Surrogate-model predictions

| formula | functional | remark | W_sep [J/m²] |
|---|---|---|---|
| Cu(001) coating on B-terminated ScB2(11−21) (aluminium diboride structure) | ML-estimated r2SCAN+rVV10 | this method has passed no lab check, and failed one on pairs that react | 3.44 |
| tetragonal Pt3Ge(101) with a MAX-phase Zr2InN(0001) overlayer | ML-estimated r2SCAN+rVV10 | - | 5.09 |
| TiO2(100) [P42/mnm] with a tetragonal CsN3(110) overlayer | ML-estimated r2SCAN+rVV10 | - | 0.14 |
| hexagonal Zn(0001) with a cubic SrTl(100) overlayer | ML-estimated r2SCAN+rVV10 | - | 1.45 |
| P63/mmc Tm(0001) on P6/mmm TaB2(0001) | ML-estimated r2SCAN+rVV10 | - | 4.77 |
| tetragonal CuAu(001) with a CaCu5-type YCo5(0001) overlayer | ML-estimated r2SCAN+rVV10 | - | 3.72 |
| Fddd TiGe2(010) on P-6m2 WC(11-20) | ML-estimated r2SCAN+rVV10 | - | 3.54 |
| full-Heusler Co2FeAl(111) with a tetragonal Ta2Se(001) overlayer | ML-estimated r2SCAN+rVV10 | - | 1.76 |
| ζ-Fe2N-type W2C(101) with a tetragonal ZrS(001) overlayer | ML-estimated r2SCAN+rVV10 | - | 2.54 |
| orthorhombic GdAlO3(001) with a hexagonal Tm(10-10) overlayer | ML-estimated r2SCAN+rVV10 | this method failed a lab check: work of separation | 2.4 |
| cubic Pd13Te3(100) with a γ-Ni(111) overlayer | ML-estimated r2SCAN+rVV10 | - | 3.21 |
| Re(0001) coating on Ta2O5(111) (B-type pentoxide structure) | ML-estimated r2SCAN+rVV10 | this method failed a lab check: a work of adhesion's change between two substrates | 1.4 |